# Estimates from a network trained on simulations for known or invented materials

With ML-r2SCAN, we obtain for HfZrSbP (space group P-6m2) an elastic modulus c<sub>33</sub> of 214 GPa. With ML-r2SCAN, we obtain for trigonal Pb<sub>2</sub>(InO<sub>3</sub>)Br (space group P321) an elastic modulus c<sub>33</sub> of 53 GPa. Calculations on orthorhombic AuSbS<sub>4</sub> (space group Pca2<sub>1</sub>) with ML-r2SCAN yield an elastic modulus c<sub>33</sub> of 70 GPa. Calculations on VTa2W5 (space group Pnnm) with ML-r2SCAN yield an elastic modulus c<sub>33</sub> of 425 GPa.